Machine-learning estimates for real and hypothetical materials:

| crystal | space group | system | method | energy of formation [eV] |
|---|---|---|---|---|
| CaSnF4 | P4/mmm | neutral Ca vacancy, Ca-rich | ML-r²SCAN | 9.52 |
| Mn3Al6Co2Pd | I4/mmm | neutral Mn vacancy, Mn-rich | ML-r²SCAN | 0.60 |
| silver bismuth selenide | R-3m, rhombohedral | neutral v_Se, Se-rich conditions | ML-r2SCAN+rVV10 | 1.80 |
| La6Ni2GeMo3 | Pm-3n, cubic | neutral v_Ge, Ge-rich conditions | ML-r²SCAN | 2.63 |
| Mg4Ti3VN8 | R-3m, rhombohedral | neutral Va_N, N-rich conditions | ML-r²SCAN | 1.31 |
| Ca2Sc2BN3 | P4/nmm, tetragonal | neutral v_N, N-rich conditions | ML-r²SCAN | 3.67 |
| Y2HfMnBiB2 | Cm, monoclinic | neutral v_B, B-rich conditions | ML-r²SCAN | 2.19 |
| Nb3Cd2In8Te11 | P63/mmc, hexagonal | neutral v_In, In-rich conditions | ML-r2SCAN+rVV10 | 0.14 |